Rough figures, taken from calculations and perturbed at random

At the approximate HSE06 level, Ti replacing a Hf atom in monoclinic HfO2 (P21/c) shows a thermodynamic charge transition level (+1/0) from the valence band of 0.32 eV.
According to approximate HSE06, the Ti_Si-V_Si pair in 4H-SiC (remark: Ti_Si–v_Si(-4) may not be converged; Ti_Si–v_Si can rearrange into a lower defect) has a transition level above valence band (-3/-4) of 3.13 eV.